crystal  theory  remark  work of separation [J/m²]
BL Al2Te3  ML-r²SCAN+rVV10  this method failed a lab check  0.221
BL NbVTe5  ML-r²SCAN+rVV10  this method failed a lab check  0.363
BL YI3  ML-r²SCAN+rVV10  this method failed a lab check  0.171
bilayer KC2H3O3  ML-r²SCAN+rVV10  this method failed a lab check  0.223
stack of two Ta monolayers  ML-r²SCAN+rVV10  this method failed a lab check  0.399
BL SnH  ML-r²SCAN+rVV10  this method failed a lab check  0.279
BL GeI2  ML-r²SCAN+rVV10  this method failed a lab check  0.202
BL TaNi2Te2  ML-r²SCAN+rVV10  this method failed a lab check  0.371
BL Ca2CuO2Br2  ML-r²SCAN+rVV10  this method failed a lab check  0.274
BL NbRhTe4  ML-r²SCAN+rVV10  this method failed a lab check  0.367
BL IrAgP2Se6  ML-r²SCAN+rVV10  this method failed a lab check  0.289
BL Sr2CuO2Cl2  ML-r²SCAN+rVV10  this method failed a lab check  0.332
BL SbSCl2  ML-r²SCAN+rVV10  this method failed a lab check  0.214
BL ScP2S4Cl  ML-r²SCAN+rVV10  this method failed a lab check  0.234
BL AlOBr  ML-r²SCAN+rVV10  this method failed a lab check  0.224
BL TaPd2Se2  ML-r²SCAN+rVV10  this method failed a lab check  0.383
BL BaCNSeCl(H2O)  ML-r²SCAN+rVV10  this method failed a lab check  0.518
BL CuCSO3F3  ML-r²SCAN+rVV10  this method failed a lab check  0.150
BL NiO2N2Se2  ML-r²SCAN+rVV10  this method failed a lab check  0.271
BL Fe2MoS4  ML-r²SCAN+rVV10  this method failed a lab check  0.340
BL TaRuTe4  ML-r²SCAN+rVV10  this method failed a lab check  0.365
BL Sr2CuO2Br2  ML-r²SCAN+rVV10  this method failed a lab check  0.297
BL LuHCl  ML-r²SCAN+rVV10  this method failed a lab check  0.236
BL Nb3I8  ML-r²SCAN+rVV10  this method failed a lab check  0.246